## Lu5Si3 on c-BN(001)
ML-r²SCAN with HSE06 band edges results
remark: this method failed a lab check
barrier height Φ_Bn: 3.2 eV

## amorphous C12S48Te40
ML-r²SCAN+rVV10 results
remark: a learned potential made the glass
Young modulus: 16 GPa

## CaPu6Mg2Cu3O24 (space group #65)
ML-hybrid DFT (HSE06) results
ion-clamped dielectric constant: 5.9

## Zn2BeTe3 (space group #36), (110) facet
ML-DFT (r2SCAN) results
IP: 5.5 eV

## β-Al1.25In0.25Ga0.5O3/β-Al1.25In0.5Ga0.25O3 heterostructure on a (−201) β-Al1.25Ga0.75O3 substrate
an ML model of a dielectric-dependent hybrid + SOC results
remark: this method failed a lab check
ΔE_v (β-Al1.25In0.25Ga0.5O3 relative to β-Al1.25In0.5Ga0.25O3): -0.3 eV

## Cs3In4Ag2As4P9 (space group #5), (001) facet, from the bulk band edges
ML-DFT (r2SCAN) results
IP: 2.5 eV

## AlGaSb2 (001) contacted by YIr
ML-r²SCAN with HSE06 band edges results
remark: this method failed a lab check
barrier height Φ_Bn: 0.2 eV

## melt-quenched amorphous Si0.96Ti0.04OxNy (N/(N+O) = 0.28)
an ML model of a learned potential results
ρ: 2.5 g cm⁻³

## MnNiGa (space group #194), (0001) facet
ML-DFT (r2SCAN) results
work function φ: 3.7 eV

## Zr4Mn8Al6In2P6N (space group C2/c)
ML-hybrid DFT (HSE06) results
predicted band gap: 0.0 eV

## ZnS (space group #216), Zn hopping between interstitial positions, ion charge: 2, path: the easiest
ML-HSE06 on a learned potential's paths results
migration energy barrier: 0.7 eV

## Ag5BiF8 (space group #82)
ML-DFT (r2SCAN) results
hole effective mass m_h*: 9 m0